Properties predicted by machine learning for real and hypothetical materials:

Calculations on a-Al2O3 with a TiZn metal gate with ML-r²SCAN (remark: a learned potential made the glass) yield an unrelaxed work of separation of 1.82 J/m2.

Calculations on Fe6Co9Bi20 (C2/m) with ML-HSE yield an estimated band gap Eg of 0.00 eV.